Calculated results with some random noise added

approximate HSE06 run on wurtzite ZnO [P63mc], first-neighbour pair formed by Li on the Zn sublattice and a vacancy on the O sublattice finished: transition level above valence band (+1/-1) = 2.27 eV
approximate HSE06 run on monoclinic ZrO2, Nb on Zr's site next to interstitial F (remark: Nb_Zr–F_i(+2) can rearrange into a lower defect; Nb_Zr–F_i(+2) is lower with its parts further apart; Nb_Zr–F_i can rearrange into a lower defect; the host may rearrange around Nb_Zr–F_i(+2); F_i(+1) can rearrange into a lower defect; F_i can rearrange into a lower defect) finished: binding energy with the Fermi level at the host's own trapped hole's level = -0.29 eV
approximate HSE06 run on 4H-SiC, Ga at a Si site next to a vacant Si site (remark: Ga_Si–v_Si(0) can rearrange into a lower defect; Ga_Si–v_Si can rearrange into a lower defect; v_Si can rearrange into a lower defect) finished: binding energy with the Fermi level at the valence band's top = 0.21 eV
approximate HSE06 run on crystalline InGaZnO4, with Ga and Zn ordered in rows, complex of Si on the Ga site and an extra, interstitial F atom (remark: Si_Ga–F_i(+2) can rearrange into a lower defect; Si_Ga–F_i can rearrange into a lower defect; the host may rearrange around Si_Ga–F_i(+2); F_i(+1) can rearrange into a lower defect; F_i can rearrange into a lower defect) finished: binding energy of the complex formed via Si_Ga(+1) + F_i(+1) → Si_Ga–F_i(+2) = -0.31 eV